CuSi (Imm2) / ML-r2SCAN / real part ε_1 of the complex permittivity for 633 nm light: -0.3
Ba6AsSe2Br3 (C2/m) / ML-r2SCAN+rVV10 / real part ε_1 of the complex permittivity for 633 nm light: 2.0
B1 uranium arsenide / ML-r2SCAN / real part ε_1 of the complex permittivity for 633 nm light: 6.3
Na2Mg4Pb3 (Pmmm) / ML-r2SCAN / real part ε_1 of the complex permittivity for 633 nm light: 7.1